Machine-learning estimates, not calculations

{"formula": "Si2N2O", "sg": "Cmc21", "case": "P_Si-Cr_i pair", "xc": "ML-predicted HSE06", "remark": "shallow levels aren't counted", "location of ε(-2/-3) above the valence band edge [eV]": 6.02}